These calculated values have been blurred a little, so none is exact

1. 2H-WS2 (space group P63/mmc), O on S's site next to a vacancy of W: approximate hybrid DFT (HSE06) binding energy (positive if they attract) (Fermi level at the valence band's top) 0.7 eV
2. tetragonal SrTiO3 (space group I4/mcm), Na on Sr's site next to a vacancy of O: approximate hybrid DFT (HSE06) (remark: sensitive to the host's soft mode; the perfect host can distort, which the reference lacks) binding energy (positive if they attract) (Na_Sr(-1) + v_O(+2) → Na_Sr–v_O(+1)) 0.18 eV
3. 2H-aluminum nitride, S_N-Nᵢ: approximate hybrid DFT (HSE06) (remark: the host may rearrange around S_N–N_i(-2)) binding energy (positive if they attract) (S_N(+1) + N_i(-3) → S_N–N_i(-2)) 1.91 eV
4. beta-Ga2O3 (space group C2/m), Ge on Ga's site next to a vacancy of O: approximate hybrid DFT (HSE06) binding energy (positive if they attract) (Ge_Ga(+1) + v_O(0) → Ge_Ga–v_O(+1)) 0.69 eV
5. monoclinic hafnium oxide (space group P2₁/c, no. 14), C_O-Si_Hf: approximate hybrid DFT (HSE06) binding energy (positive if they attract) (C_O(+3) + Si_Hf(0) → C_O–Si_Hf(+3)) 3.24 eV
6. HfZrO4 (space group Pc), C on O's site next to Y on Hf's site, an ordered alloy: approximate hybrid DFT (HSE06) binding energy (positive if they attract) (C_O(-2) + Y_Hf(-1) → C_O–Y_Hf(-3)) -0.85 eV
7. InGaZnO₄ (IGZO) (space group P2/m, no. 10), F_O-W_In, an ordered alloy: approximate hybrid DFT (HSE06) (remark: F_O–W_In(+4) may not be converged; W_In(+3) may not be converged) binding energy (positive if they attract) (Fermi level at the valence band's top) -0.89 eV
8. alpha-tin monoxide, Na_Sn-Vac_O: approximate hybrid DFT (HSE06) binding energy (positive if they attract) (Fermi level at mid-gap) 0.61 eV